Properties predicted by machine learning for materials that may not exist.

ML-r2SCAN gives thorium diphosphate in R-3 (at 300 K) an isotopically pure κ<sub>ph</sub> of 1.42 W m-1 K-1.

ML-r²SCAN+rVV10 gives In–B–C–N glass (3 at.% In, 10 at.% B, 78 at.% C and 9 at.% N, ρ = 3.049 g/cm³) (remark: a learned potential made the glass) an energy of formation ΔE<sub>f</sub> of 0.46 eV per atom.

ML-r2SCAN gives La<sub>2</sub>MgMoO<sub>6</sub> in P2<sub>1</sub>/c (remark: without LO-TO splitting) an ω<sub>max</sub>(Γ) of 696 cm-1.

ML-r2SCAN predicts that Ga5As3Se3 in Pmm2 (remark: without LO-TO splitting) has an ω<sub>max</sub>(Γ) of 291 cm-1.

ML-r2SCAN predicts that Ba<sub>8</sub>La<sub>3</sub>YbBi<sub>4</sub>O<sub>24</sub> in P-1 has a valence-band hole effective mass of 6.1 m0.

ML-r²SCAN+rVV10 predicts that Mg(SH)Br in P63mc has a valence-band hole effective mass of 1.90 m0.

ML-HSE06 + spin-orbit coupling gives the GaSb<sub>0.9375</sub>As<sub>0.0625</sub>–Zn<sub>0.5</sub>Hg<sub>0.5</sub>Se heterointerface, coherently strained to (001)-oriented InP (remark: this method failed a lab check) an E<sub>c</sub>(Hg<sub>0.5</sub>Zn<sub>0.5</sub>Se) - E<sub>c</sub>(GaAs<sub>0.0625</sub>Sb<sub>0.9375</sub>) of -1.02 eV.

ML-r2SCAN predicts that NaBa2B5O10 in P21 has an ε<sub>∞</sub> of 2.68.